Estimates for ideal, clean interfaces

At the estimated r²SCAN+rVV10 level, hexagonal ThNi2(10-11)/tetragonal Pt3Ge(112) shows an interfacial work of separation of 3.72 J m⁻².

At the estimated r²SCAN+rVV10 level, R-3m CuInO2(01-12) on Pnma SrZnO2(001) shows an interfacial work of separation of 2.38 J m⁻².